Surrogate-model predictions for real and hypothetical materials:

Calculations on amorphous Zr55Ni45 with ML-r2SCAN meta-GGA (remark: a learned potential made the glass; the modulus is about 15% above a fully relaxed glass's) yield a Young's modulus (Y) of 81 GPa. With ML-r2SCAN+rVV10, we obtain for melt-quenched amorphous (ZrO2)0.451(SiO2)0.393(B2O3)0.156 (remark: a learned potential made the glass) a Young's modulus (Y) of 76 GPa. Calculations on melt-quenched amorphous Fe40Co15B45 (at.%) with ML-r2SCAN meta-GGA (remark: a learned potential made the glass; the modulus is about 15% above a fully relaxed glass's) yield a Young's modulus (Y) of 232 GPa. Calculations on amorphous Sn81O13C6 at 2.171 g/cm³ with ML-r2SCAN+rVV10 (remark: a learned potential made the glass) yield a Young's modulus (Y) of 57 GPa. Calculations on amorphous Ge24Al29Sb17Te30 with ML-r2SCAN+rVV10 (remark: a learned potential made the glass) yield a Young's modulus (Y) of 45.8 GPa. Calculations on amorphous In90Mg10 oxide with ML-r2SCAN+rVV10 (remark: a learned potential made the glass) yield a Young's modulus (Y) of 111 GPa. With ML-r2SCAN+rVV10, we obtain for melt-quenched amorphous (SnO2)0.623(Al2O3)0.299(WO3)0.078 (remark: a learned potential made the glass) a Young's modulus (Y) of 141 GPa. With ML-r2SCAN+rVV10, we obtain for amorphous Ag3Se88Te9 (remark: a learned potential made the glass) a Young's modulus (Y) of 14.3 GPa. With ML-r2SCAN+rVV10, we obtain for melt-quenched amorphous Al0.84Si0.12La0.04O0.624N0.624 (remark: a learned potential made the glass) a Young's modulus (Y) of 188 GPa. With ML-r2SCAN+rVV10, we obtain for amorphous Ge15Si21In64 (remark: a learned potential made the glass) a Young's modulus (Y) of 48.6 GPa. With ML-r2SCAN+rVV10, we obtain for melt-quenched amorphous (Nb2O5)0.59(Y2O3)0.33(In2O3)0.08 (remark: a learned potential made the glass) a Young's modulus (Y) of 91 GPa. With ML-r2SCAN meta-GGA, we obtain for a-Fe53Zn15Cu13Si19 (at.%) (remark: a learned potential made the glass; the modulus is about 15% above a fully relaxed glass's) a Young's modulus (Y) of 130 GPa. With ML-r2SCAN+rVV10, we obtain for melt-quenched amorphous Hf0.56Si0.44O1.854N0.098 (remark: a learned potential made the glass) a Young's modulus (Y) of 108 GPa. With ML-r2SCAN+rVV10, we obtain for melt-quenched amorphous (Ga2O3)0.331(In2O3)0.244(SiO2)0.425 (remark: a learned potential made the glass) a Young's modulus (Y) of 95 GPa. With ML-r2SCAN+rVV10, we obtain for melt-quenched amorphous (SnO2)0.671(In2O3)0.242(WO3)0.087 (remark: a learned potential made the glass) a Young's modulus (Y) of 114 GPa. With ML-r2SCAN+rVV10, we obtain for amorphous La35Ta34B31 oxide (remark: a learned potential made the glass) a Young's modulus (Y) of 76 GPa. Calculations on melt-quenched amorphous As40Sb6S54 (at.%) with ML-r2SCAN+rVV10 (remark: a learned potential made the glass) yield a Young's modulus (Y) of 16.0 GPa. Calculations on amorphous P96Lu4 oxynitride with 50% N with ML-r2SCAN+rVV10 (remark: a learned potential made the glass) yield a Young's modulus (Y) of 122 GPa. Calculations on amorphous Ge58Ag16Te26 with ML-r2SCAN+rVV10 (remark: a learned potential made the glass) yield a Young's modulus (Y) of 50.5 GPa. With ML-r2SCAN+rVV10, we obtain for amorphous Si15Zr11Te41Sb33 (remark: a learned potential made the glass) a Young's modulus (Y) of 26.4 GPa. With ML-r2SCAN+rVV10, we obtain for amorphous Y66Al28Hf6 oxynitride with 24% N (remark: a learned potential made the glass) a Young's modulus (Y) of 119 GPa. With ML-r2SCAN+rVV10, we obtain for melt-quenched amorphous (SiO2)0.597(TiO2)0.298(Al2O3)0.105 (remark: a learned potential made the glass) a Young's modulus (Y) of 74 GPa. Calculations on amorphous B73H20C7 at 2.323 g/cm³ with ML-r2SCAN+rVV10 (remark: a learned potential made the glass) yield a Young's modulus (Y) of 336 GPa. Calculations on glassy Zn–Sn–O (39.5 at.% Zn, 7 at.% Sn and 53.5 at.% O) with ML-r2SCAN+rVV10 (remark: a learned potential made the glass) yield a Young's modulus (Y) of 100 GPa. With ML-r2SCAN+rVV10, we obtain for melt-quenched amorphous Al0.53Si0.47O0.85N0.59 (remark: a learned potential made the glass) a Young's modulus (Y) of 172 GPa. With ML-r2SCAN+rVV10, we obtain for melt-quenched amorphous (HfO2)0.793(Al2O3)0.08(Sc2O3)0.069(TiO2)0.057 (remark: a learned potential made the glass) a Young's modulus (Y) of 148 GPa. Calculations on amorphous W28Ni52P20 with ML-r2SCAN meta-GGA (remark: a learned potential made the glass; the modulus is about 15% above a fully relaxed glass's) yield a Young's modulus (Y) of 167 GPa. Calculations on amorphous Zr75La9Si9Al7 oxynitride with 45% N with ML-r2SCAN+rVV10 (remark: a learned potential made the glass) yield a Young's modulus (Y) of 138 GPa. Calculations on amorphous Si93Al7 oxynitride with 28% N with ML-r2SCAN+rVV10 (remark: a learned potential made the glass) yield a Young's modulus (Y) of 117 GPa. Calculations on amorphous Fe55Mo32Au13 with ML-r2SCAN meta-GGA (remark: a learned potential made the glass; the modulus is about 15% above a fully relaxed glass's) yield a Young's modulus (Y) of 132 GPa. With ML-r2SCAN+rVV10, we obtain for melt-quenched amorphous (La2O3)0.63(Al2O3)0.37 (remark: a learned potential made the glass) a Young's modulus (Y) of 87 GPa. Calculations on melt-quenched amorphous (La2O3)0.493(PbO)0.418(WO3)0.09 with ML-r2SCAN+rVV10 (remark: a learned potential made the glass) yield a Young's modulus (Y) of 55 GPa.